The following values are all machine-learning estimates of the named functional's results, rather than calculations or measurements. Some random noise has been added.

ML-estimated HSE06 puts the interstitial detachment energy (cost of moving the added interstitial far from the cluster, all species neutral) for the defect in Ge made by adding interstitial Li to the vacancy-dopant cluster Al3V at about 1.15 eV.
The interstitial binding energy (relative to the existing neutral cluster and a distant neutral interstitial, positive if bound) obtained with ML-estimated HSE06 for a complex of one vacancy and two Se on adjoining lattice sites in silicon with an interstitial Pt atom attached is 2.9 eV.
Estimated defect-pair binding energy for Mn at a site normally held by Si adjacent to the Pt-on-Ge substitution in SiGe, ordered as zinc blende (the real alloy is random) (remark: all defects neutral) (ML-estimated HSE06): 0.8 eV.
The defect binding energy (pair and separate parts all uncharged, positive means bound) that ML-estimated HSE06 assigns to interstitial Hf as a nearest neighbour of an extra Cr atom between lattice sites in SiGe, ordered as zinc blende (the real alloy is random) is 0.96 eV.
The defect binding energy (pair and separate parts all uncharged, positive means bound) obtained with ML-estimated HSE06 for a defect pair in Si (Fd-3m) with the Al-on-Si substitution next to La on the Si sublattice is 1.4 eV.
If you need the trap binding energy (last interstitial only, all species neutral, positive if trapped) for the dopant-decorated vacancy ZnV in silicon after capturing an interstitial H atom, ML-estimated HSE06 gives 2.4 eV.
The ML-estimated HSE06 number for the neutral-state binding energy of Re substituting for Ge immediately neighbouring Ni on a host lattice site in germanium is 0.48 eV.
With the ML-estimated HSE06 functional, the pairwise binding energy for a substitutional Te atom directly beside one Nb atom in place of a host Si atom in Si (remark: all defects neutral) works out to 1.86 eV.
Estimated pairing energy (isolated neutral defects minus neutral pair, positive if bound) for P on a host lattice site immediately neighbouring La on the Ge sublattice in Ge (Fd-3m) (ML-estimated HSE06): 1.8 eV.
Q: What is the ML-estimated HSE06 defect-pair binding energy for substitutional In on the Si site paired with an interstitial S atom at nearest-neighbour distance in Si (Fd-3m) (remark: all defects neutral)? A: about 0.34 eV.
Estimated capture energy (drop in energy on adding one neutral interstitial to the neutral cluster) for silicon containing an extra Pd atom between lattice sites attached to a vacancy with two Ga on neighbouring lattice sites (ML-estimated HSE06): 3.2 eV.
For the pair binding energy (energy of the isolated neutral defects minus that of the neutral pair) of the Cu interstitial in the first coordination shell of one Ni atom in an interstitial position in germanium, ML-estimated HSE06 yields 0.57 eV.
When Sc at an interstitial site in the first coordination shell of Zn on the Si sublattice in SiGe is treated with ML-estimated HSE06, the neutral complex binding energy is 2.26 eV.
Property: overall cluster binding energy (all species neutral, positive when more stable than the fully separated parts); system: a vacancy decorated with one Te and one Sn on adjacent substitutional sites in germanium; ML-estimated HSE06 value: 3.1 eV.
Next is Mn on the Si sublattice directly beside the Bi_Si substitutional defect in silicon, where ML-estimated HSE06 puts the association energy (energy released on pairing, with all species neutral) at 1.9 eV.
The ML-estimated HSE06 number for the neutral-pair binding energy (positive when the pair is more stable than its separate neutral parts) of a defect pair in SiGe, ordered as zinc blende (the real alloy is random) with Mn occupying one Si site next to interstitial Ag is 1.8 eV.
Result for the Ru_i defect attached to a single Zn4V defect in Ge, ML-estimated HSE06 level, interstitial detachment energy (cost of moving the added interstitial far from the cluster, all species neutral): 1.92 eV.
Note on the 1NN complex of substitutional Ni on the Si site with the As_Ge substitutional defect in SiGe, ordered as zinc blende (the real alloy is random): binding energy (energy released when two neutral defects form a neutral pair) with ML-estimated HSE06 is 2.1 eV.
